Predictions of a model fitted to DFT for possibly hypothetical materials:

At the ML-r2SCAN with HSE06 band edges level, the point defect O_i in PbMoO4 (Pbcm, #57) (growth conditions giving the lowest defect formation energy) (remark: further charges may be stable) shows a defect formation energy E^f for a mid-gap Fermi level of 2.03 eV. According to ML-r2SCAN+rVV10 with HSE06 band edges, the point defect V_In in Ba3In6SiSn2As12 (I-42m, #121) (growth conditions giving the lowest defect formation energy) (remark: further charges may be stable) has a defect formation energy E^f for a mid-gap Fermi level of 1.71 eV. At the ML-r2SCAN with HSE06 band edges level, the point defect W_Ta in Ba2LaTaO6 (P21/c, #14) (growth conditions giving the lowest defect formation energy) (remark: further charges may be stable) shows a defect formation energy E^f for a mid-gap Fermi level of -0.66 eV. At the ML-r2SCAN with HSE06 band edges level, the point defect Si_Sn in Zn2SnSiP4 (I-4, #82) (growth conditions giving the lowest defect formation energy) (remark: further charges may be stable) shows a defect formation energy E^f for a mid-gap Fermi level of 0.04 eV. At the ML-r2SCAN with HSE06 band edges level, the point defect Si_P in BaPt2P3 (P21/c, #14) (growth conditions giving the lowest defect formation energy) (remark: further charges may be stable) shows a defect formation energy E^f for a mid-gap Fermi level of 0.67 eV. According to ML-r2SCAN with HSE06 band edges, the point defect Zr_Y in CaFe2O4-type SrY2O4 (growth conditions giving the lowest defect formation energy) (remark: further charges may be stable) has a defect formation energy E^f for a mid-gap Fermi level of -1.32 eV. At the ML-r2SCAN+rVV10 with HSE06 band edges level, the point defect O_S in LiInS2 (Fd-3m, #227) (growth conditions giving the lowest defect formation energy) (remark: further charges may be stable) shows a defect formation energy E^f for a mid-gap Fermi level of 1.00 eV. At the ML-r2SCAN with HSE06 band edges level, the point defect As_Se in Ca8Sb2SeSN2 (P2, #3) (growth conditions giving the lowest defect formation energy) (remark: further charges may be stable) shows a defect formation energy E^f for a mid-gap Fermi level of -0.15 eV.